A fitted model's guesses for real and hypothetical materials

Y3Rh2Sn (space group P4/mmm, #123) by ML-DFT (r2SCAN) => CIELAB lightness L* 75.3
W3Al4Ge2 (space group C2, #5) by ML-DFT (r2SCAN) => ε″ (interband, 1.5 eV) 16.7
Mg2Zn2GeRuSe5 (space group P21, #4) by ML-r2SCAN+rVV10 => maximum phonon gap 13 cm⁻¹
La2AgAuZn4 (space group Amm2) by ML-DFT (r2SCAN) => electronic density of states N(EF) with SO coupling 0.530 per eV per atom
Cs3Li2PuH9 (space group P-3m1, #164) by ML-r2SCAN+rVV10 shifted to the HSE06 gap => long-wavelength index of refraction 1.80
Pd7Pt2Ga2 (space group Imm2) by ML-DFT (r2SCAN) => αs (opaque sample) 32.5 %
NaAlSe2 (space group R-3m), (0001) surface by ML-DFT (r2SCAN) => predicted forbidden gap width at the crystal surface 1.93 eV
Ti5Mn7Ni3Rh12Au6 (space group C2/m, #12) by ML-DFT (r2SCAN) => highest spin moment in any atom-centred sphere 3.90 μB
Sr7Co2In3 (space group Cmmm, #65) by ML-DFT (r2SCAN) => bare conduction-electron plasma energy Ep 1.99 eV
ScTaON2 (space group P1) by ML-DFT (r2SCAN) => E_coh (SOC) 7.02 eV/atom
K3NaOs2O8 (space group P-3m1) by ML-DFT (r2SCAN) => effective mass of conduction electrons within the a–b plane 7.8 m_0
Al0.625Ga0.375Sb/CdS0.625Se0.375 (substrate: GaSb(001)) by ML-HSE06 + spin-orbit coupling => predicted band gap of the second layer 1.62 eV